Surrogate-model predictions for possibly hypothetical materials (not first-principles results):

Crystal  Theory  Shortest distance across [Å]
Mo(100)/InSb(110)  ML-r²SCAN+rVV10  2.8
rock-salt NbN(100)/LaMg$_{3}$(110)  ML-r²SCAN+rVV10  2.1